Bi$_{3}$Co$_{4}$Ga$_{5}$Ge$_{2}$Hf$_{16}$ (R$\bar{3}$m, #166), vacancy-mediated hafnium self-diffusion, path: the easiest | ML-r2SCAN on a learned potential's paths | migration barrier: 1.63 eV
amorphous In83Se9Al8 oxide | ML-r2SCAN+rVV10 (remark: a learned potential made the glass) | formation energy: -1.90 eV/atom
Al$_{6}$CaMg$_{2}$O$_{12}$ (P$\bar{6}$, #174) | ML-r2SCAN | shear modulus: 131 GPa
AsGeTe$_{3}$ (C2/m, #12), neutral germanium vacancy (V$_{Ge}$), germanium-rich environment | ML-r2SCAN+rVV10 | defect formation energy: 0.30 eV